Surrogate-model predictions

| Formula | Space group | System | Functional | Migration barrier [eV] |
|---|---|---|---|---|
| tetragonal SnO | - | H interstitial migration, q = -1 | ML-estimated r2SCAN meta-GGA | 0.51 |
| rutile SnO2 | - | vanadium interstitial migration, q = +2 | ML-estimated r2SCAN meta-GGA | 0.93 |
| diamond-cubic C | - | Ti interstitial migration, q = +2 | surrogate r2SCAN meta-GGA | 2.15 |
| TiO2 | I41/amd | Ru migration by the interstitial mechanism, anatase, charge 0 | surrogate r2SCAN meta-GGA | 1.32 |
| InGaZnO4 | P2/m | Nb migration by the interstitial mechanism, ordered crystalline, charge +1 | ML-estimated r2SCAN meta-GGA | 1.06 |
| LaAlO3 | R-3c | As migration by the interstitial mechanism, rhombohedral, charge +1 | ML-predicted HSE06 hybrid DFT | 1.38 |
| ZnSe | - | Zr interstitial migration, q = +1 | surrogate HSE06 hybrid DFT | 1.56 |
| corundum Al2O3 | - | C interstitial migration, q = +2 | surrogate r2SCAN meta-GGA | 2.98 |